# ML estimates for known or invented materials (not simulated directly)

When Sc2HfS5 [C2/m] is calculated with ML-GW (G₀W₀@r2SCAN), the estimated VBM–CBM gap is 2.42 eV.

We ran ML-HSE06 hybrid DFT on orthorhombic AuBaNaSe4Sn [I222, No. 23] and found that its estimated VBM–CBM gap is 1.78 eV.